Calculated results with some random noise added

When Si on Hf's site next to Sr on Hf's site in HfO2 (Pca21) is calculated with approximate HSE06 hybrid DFT (remark: the host may rearrange around Si_Hf–Sr_Hf(0)), the (2−/0) level relative to the valence band maximum is 1.28 eV.

When a nitrogen vacancy complexed with boron incorporated on the gallium sublattice in wurtzite gallium(III) nitride (P6_3mc, No. 186) is calculated with approximate HSE06 hybrid DFT, the pairing energy (B_{Ga}⁰ + V_{N}⁺ → (B_{Ga}–V_{N})⁺, isolated defects minus complex) is 1.13 eV.

We ran approximate HSE06 hybrid DFT on interstitial vanadium diffusion in 4H-silicon carbide (P6_3mc, No. 186) (2+ charge state, unpaired electrons: 3) and found that its migration energy barrier E_m parallel to the (0 0 1) plane is 3.53 eV.

We ran approximate HSE06 hybrid DFT on gallium incorporated on the aluminum sublattice complexed with carbon incorporated on the nitrogen sublattice in wurtzite aluminum nitride and found that its pairing energy (C_{N}⁺ + Ga_{Al}⁰ → (C_{N}–Ga_{Al})⁺, isolated defects minus complex) is 0.36 eV.

When an oxygen vacancy complexed with fluorine incorporated on the oxygen sublattice in monoclinic zirconium dioxide is calculated with approximate HSE06 hybrid DFT, the pairing energy (F_{O}⁺ + V_{O}²⁺ → (F_{O}–V_{O})³⁺, isolated defects minus complex) is -0.24 eV.

When silicon incorporated on the aluminum sublattice complexed with chlorine incorporated on the oxygen sublattice in α-aluminum oxide (R-3c, No. 167) is calculated with approximate HSE06 hybrid DFT, the (−/0) level relative to the valence band maximum is 7.07 eV.

When an aluminum substitutional complexed with an aluminum substitutional in diamond-cubic germanium (Fd-3m, No. 227) is calculated with approximate HSE06 hybrid DFT (remark: Al_Ge–Al_Ge(0) may not be converged), the (−/0) level relative to the valence band maximum is -0.04 eV.

When a platinum substitutional complexed with a bismuth substitutional in c-silicon is calculated with approximate HSE06 hybrid DFT, the (0/+) level relative to the valence band maximum is 1.05 eV.